Machine-learning estimates, not calculations

## AlN in P63mc, Ti migration by the interstitial mechanism, wurtzite, charge +4
ML-predicted r²SCAN results
migration barrier: 2.09 eV

## ZrO2 in P21/c, Zn migration by the interstitial mechanism, monoclinic, charge 0
ML-HSE results
migration barrier: 2.22 eV

## ZnO (zinc monoxide) in P6_3mc, hexagonal, migration of the P_O–v_O pair, wurtzite, singly negative
ML-HSE results
migration barrier: 3 eV

## ZnTe (zinc telluride) in F-43m, cubic, As_i migration, zinc-blende, singly positive
estimated r²SCAN results
migration barrier: 0.45 eV

## YOF (yttrium oxide fluoride) in R-3m, rhombohedral, migration of the Ta_Y–v_Y pair, rhombohedral, singly negative
ML-estimated r²SCAN results
migration barrier: 3.51 eV

## GeO2 in P42/mnm, Be migration by the interstitial mechanism, rutile, charge +2
estimated HSE results
migration barrier: 0.71 eV

## ZnSe (zinc monoselenide) in F-43m, cubic, Br_i migration, zinc-blende, singly positive
estimated r²SCAN results
migration barrier: 0.58 eV

## CaF2 (calcium difluoride) in Fm-3m, cubic, Te_i migration, fluorite-type, net charge 0
surrogate r²SCAN results
migration barrier: 0.74 eV

## Sc2O3 (scandium sesquioxide) in Ia-3, cubic, F_i migration, bixbyite, singly negative
ML-r²SCAN results
migration barrier: 1.57 eV

## MgO (magnesium monoxide) in Fm-3m, cubic, migration of the Ti_Mg–v_Mg pair, rock-salt, doubly negative
estimated r²SCAN results
migration barrier: 2.51 eV

## Si2N2O (disilicon dinitride oxide) in Cmc2_1, orthorhombic, migration of the C_N–v_N pair, orthorhombic, net charge 0
surrogate r²SCAN results
migration barrier: 4.58 eV

## SnO2 (tin(IV) oxide) in P4_2/mnm, tetragonal, Br_i migration, rutile, singly negative
surrogate HSE results
migration barrier: 0.34 eV

## BAs in F-43m, Be migration by the vacancy mechanism, zinc-blende, on B's site, paired with a vacancy of B, charge +2
surrogate HSE results
migration barrier: 3.14 eV

## Y3Al5O12 (yttrium aluminium garnet) in Ia-3d, cubic, Ge_i migration, garnet, doubly positive
ML-r²SCAN results
migration barrier: 0.97 eV

## La2O3 (lanthanum sesquioxide) in P-3m1, trigonal, Mg_i migration, hexagonal, net charge 0
estimated r²SCAN results
migration barrier: 1.21 eV

## ZrSiO4 in I41/amd, Cu migration by the interstitial mechanism, zircon-type, charge 0
ML-HSE results
migration barrier: 0.15 eV

## Y2O3 (yttrium sesquioxide) in Ia-3, cubic, B_i migration, bixbyite, singly negative
ML-r²SCAN results
migration barrier: 1.75 eV

## SiC in P63mc, As migration by the interstitial mechanism, 4H, charge -1
ML-HSE results
migration barrier: 1.75 eV

## Al2O3 (aluminum(III) oxide) in C2/m, monoclinic, Sb_i migration, θ-phase, singly positive
ML-predicted r²SCAN results
migration barrier: 0.49 eV

## CdTe in F-43m, S migration by the vacancy mechanism, zinc-blende, on Te's site, paired with a vacancy of Te, charge 0
estimated HSE results
migration barrier: 1.66 eV

## GaSb (gallium(III) antimonide) in F-43m, cubic, migration of the P_Ga–v_Ga pair, zinc-blende, singly positive
surrogate HSE results
migration barrier: 2.1 eV

## AlAs (aluminium arsenide) in F-43m, cubic, Ta_i migration, zinc-blende, net charge 0
ML-estimated HSE results
migration barrier: 1.82 eV

## BN (boron nitride) in P6_3/mmc, hexagonal, Co_i migration, hexagonal, net charge 0
surrogate HSE results
migration barrier: 0.17 eV

## ordered In0.5Ga0.5As in P-4m2, tetragonal, migration of the F_As–v_As pair, ordered zinc-blende, triply positive
ML-predicted r²SCAN results
migration barrier: 2.17 eV

## ZnS (zinc monosulfide) in F-43m, cubic, Pd_i migration, zinc-blende, doubly positive
surrogate r²SCAN results
migration barrier: 0.72 eV

## HfO2 (hafnium(IV) oxide) in P2_1/c, monoclinic, migration of the In_Hf–v_Hf pair, monoclinic, net charge -5
ML-predicted r²SCAN results
migration barrier: 2.32 eV

## WS2 (tungsten(IV) sulfide) in P6_3/mmc, hexagonal, Sb_i migration, bulk 2H, triply positive
ML-estimated r²SCAN results
migration barrier: 1.5 eV

## GaP (gallium monophosphide) in F-43m, cubic, Ru_i migration, zinc-blende, net charge +4
ML-predicted r²SCAN results
migration barrier: 2.05 eV

## MoS2 (moly disulfide) in P6_3/mmc, hexagonal, Ta_i migration, bulk 2H, net charge +5
ML-HSE results
migration barrier: 1.51 eV